* CuZn$_2$InS$_4$ (space group #121), Mg-for-Cu substitution, at the chemical potential limit most favorable to the defect: ML-r2SCAN with HSE06 band edges (remark: further charges may be stable) formation energy with the Fermi level at midgap 0.19 eV
* Fm-3m Na2Se(110) on R-3c Al2O3(01-12): ML-r2SCAN+rVV10 (remark: this method failed a lab check) separation work 0.71 J m-2
* BaSm$_2$O$_4$ (space group #62): ML-r2SCAN+rVV10 valence-band hole effective mass 3.5 m0
* monolayer WSi2N4 on Ni(100): ML-r2SCAN+rVV10 unrelaxed work of separation W$_{sep}$ 0.78 J m-2
* Rb$_3$ReO$_5$ (space group #152): ML-r2SCAN m$_e$* 6.0 m0
* Sc$_3$Pt/HfO$_2$ stack: ML-r2SCAN (remark: a learned potential made the glass; this method failed a lab check) WF_eff 3.34 eV
* Tl$_6$WO$_{12}$ (space group #148), (01$\bar{1}$2) surface plane: ML-r2SCAN surface energy γ 0.71 J m-2
* Sr3LaRhO6 (space group R-3c), Rh and La on each other's sites, charge: 0: ML-r2SCAN site-exchange energy for two neighboring atoms 2.60 eV
* bilayer ThS3: ML-r2SCAN+rVV10 (remark: this method failed a lab check) interfacial work of separation 0.279 J m-2
* P63/mmc InGaO3(0001) on P63mc ZnO(11-20): ML-r2SCAN+rVV10 (remark: this method failed a lab check) separation work 1.58 J m-2
* RbLuS$_2$ (space group #166), (10$\bar{1}$1) surface plane: ML-r2SCAN+rVV10 surface energy γ 0.70 J m-2
* Pnma Ni2Si(001) on I-42d AgAlTe2(110): ML-r2SCAN+rVV10 with HSE06 band edges (remark: this method failed a lab check) Φ$_{Bn}$ 1.08 eV